README: all listed values are machine-learned estimates of what the stated method would give and should not be cited as calculations or measurements. Some random noise has been added.

Going by ML-predicted r2SCAN+rVV10, the work of separation (relaxed separated slabs minus the joined interface, per unit area, with the impurity on its preferred side) for CuZn(110) on FeSi-type CoSi(110) with 8.3 F atoms per square nanometre where the two meet (remark: this method has passed no lab check, and failed one on pairs that react) should be 0.6 J/m2.
The short answer is that the ML-predicted r2SCAN impurity-modified work of separation for rock salt-type TaC(001) coated with Tl(0001), with F impurities at 3.0e14 cm⁻² at the boundary (remark: not checked against measurements) is 0.6 J/m2.
The predicted interfacial work of separation (both surfaces relaxed, impurity retained by the one that binds it more strongly) for Rh(111) deposited over Ti at an areal density of 14.1 nm^-2 on Ti-ended Ti3SiC2(0001) (312 MAX structure) (remark: not checked against measurements), using ML-predicted r2SCAN, is 4.1 J/m2.
The value we adopt for the ML-predicted r2SCAN relaxed separation work (lower of the values for leaving the impurity on the film or on the substrate) of the interface between Pd(111) and delafossite-type PdCoO2(01-12) containing 0.88 ML of N (remark: not checked against measurements) is 0.0 J/m2.
With the ML-predicted r2SCAN functional, the work of separation after relaxation for the Ta(110)/M′-fergusonite-type YTaO4(010) interface with 5.6 atoms/nm² of S (remark: not checked against measurements) works out to 0.08 J/m2.
Method: ML-predicted r2SCAN+rVV10; property: work of separation; structure: Mo-ended rhombohedral MoB2-type MoB2(0001) covered first with Al at an areal density of 5.5 nm^-2 and then with Au(111) (remark: this method has passed no lab check, and failed one on pairs that react); value: 3.5 J/m2.
